Machine-learning estimates, not calculations

| formula | theory | ideal work of separation (W_sep) [J/m^2] |
|---|---|---|
| Fm-3m InTe(100) on P63/mmc Zr(10-10) | ML-r²SCAN+rVV10 | 2.43 |